Rough figures, taken from calculations and perturbed at random

We ran approximate HSE06 on a Sn_Hf substitution paired with Y in place of one Hf atom in monoclinic HfO2 and found that its binding energy for all-neutral constituents is -0.12 eV.